formula	theory	remark	work of separation [J/m²]
P4/nmm ZrSiS(001) on Fm-3m TbN(100)	ML-r2SCAN+rVV10	this method failed a lab check	0.64
cubic La(110)/trigonal Rb2PtC2(11-20) stack	ML-r2SCAN+rVV10	this method failed a lab check	1.11
I4/mmm In(101) on Fm-3m SrO(100)	ML-r2SCAN+rVV10	this method failed a lab check	0.66
tetragonal MnAl(001)/monoclinic Pt3Si(11-1) stack	ML-r2SCAN+rVV10	this method failed a lab check	4.26
Pm-3m TbZn(100) on Fm-3m Co2FeAl(110)	ML-r2SCAN+rVV10	this method failed a lab check	3.33
P63/mmc Li3As(10-10) on P41212 TeO2(100)	ML-r2SCAN+rVV10	this method failed a lab check	1.35
hexagonal WN(10-10)/hexagonal Li3As(10-11) stack	ML-r2SCAN+rVV10	this method failed a lab check	0.98
orthorhombic MgTi2O5(001)/cubic TiN(100) stack	ML-r2SCAN+rVV10	this method failed a lab check	1.40
fluorite CaF2(111)/monoclinic LuNbO4(110) stack	ML-r2SCAN+rVV10	this method failed a lab check	0.94
cubic LiCl(100)/rhombohedral KDyS2(10-11) stack, fit 3	ML-r2SCAN+rVV10	this method failed a lab check	0.26
I4/mmm Sr2ZnN2(110) on Pnma GeSe(100)	ML-r2SCAN+rVV10	this method failed a lab check	0.95
Fm-3m K2Te(111) on F-43m AlP(110)	ML-r2SCAN+rVV10	this method failed a lab check	0.25
trigonal MgI2(0001)/tetragonal TaO2(100) stack	ML-r2SCAN+rVV10	this method failed a lab check	0.21
cubic GaP(100)/tetragonal ScPO4(110) stack	ML-r2SCAN+rVV10	this method failed a lab check	0.52
orthorhombic NdGaO3(100)/tetragonal Ba4As2O(001) stack	ML-r2SCAN+rVV10	this method failed a lab check	0.96
trigonal SrZn2P2(0001)/tetragonal BaSe3(100) stack	ML-r2SCAN+rVV10	this method failed a lab check	0.52
R-3m RbHoO2(0001) on Pn-3m Cu2O(110)	ML-r2SCAN+rVV10	this method failed a lab check	0.54
tetragonal Zr2Ni(110)/tetragonal Ba2HfS4(001) stack	ML-r2SCAN+rVV10	this method failed a lab check	1.56
hexagonal Cr2AlC(0001)/HgTe(0001)A (P63mc) stack	ML-r2SCAN+rVV10	this method failed a lab check	2.63
MAX-phase Ti2GaN(0001)/trigonal Sb2Te(0001) stack	ML-r2SCAN+rVV10	this method failed a lab check	2.44
hexagonal Cd(0001)/cubic GaAs(111)A stack, fit 2	ML-r2SCAN+rVV10	this method failed a lab check	0.93
R-3m Bi4Se3(0001) on I41/amd CaCrO4(110)	ML-r2SCAN+rVV10	this method failed a lab check	0.29
half-Heusler LiAlSi(110)/hexagonal Hf(0001) stack	ML-r2SCAN+rVV10	this method failed a lab check	2.81
Pm-3m YPt3(111) on P6/mmm LaCu2(0001)	ML-r2SCAN+rVV10	this method failed a lab check	3.29
SiC(100) (F-43m)/hexagonal Ru(10-11) stack, fit 3	ML-r2SCAN+rVV10	this method failed a lab check	5.32
orthorhombic CaNb2O4(100)/tetragonal LaCuOSe(102) stack	ML-r2SCAN+rVV10	this method failed a lab check	1.15
hexagonal Na3P(10-11)/hexagonal InN(0001)B stack, fit 2	ML-r2SCAN+rVV10	this method failed a lab check	1.66
rhombohedral SrZrN2(10-14)/orthorhombic Y3TaO7(100) stack	ML-r2SCAN+rVV10	this method failed a lab check	1.56
HfO2(010) (Pbca)/rhombohedral LaCuO2(01-12) stack	ML-r2SCAN+rVV10	this method failed a lab check	1.80
orthorhombic TiP2S6(110)/rosiaite-type PbSb2O6(11-20) stack	ML-r2SCAN+rVV10	this method failed a lab check	0.48
cubic TiC(100)/InSe(0001) (P63/mmc) stack	ML-r2SCAN+rVV10	this method failed a lab check	0.37
rhombohedral CuGaO2(01-12)/rhombohedral LaAlO3(01-12) stack	ML-r2SCAN+rVV10	this method failed a lab check	1.35